Machine-learning estimates, not calculations

| Crystal | Symmetry | System | Functional | Remark | (0/−1) thermodynamic transition level below the conduction band edge [eV] |
|---|---|---|---|---|---|
| orthorhombic hafnia | Pca2<sub>1</sub> | Cu–F complex (CuHf–FO) | ML-hybrid DFT (HSE06) | shallow levels aren't counted | 4.51 |
| 4H-silicon carbide | P6<sub>3</sub>mc | Al–O complex (AlSi–OSi) | ML-predicted hybrid DFT (HSE06) | shallow levels aren't counted | 1.46 |
| h-BN | P63/mmc | Ga on B's site next to In on B's site | ML-estimated hybrid DFT (HSE06) | shallow levels aren't counted | 0.82 |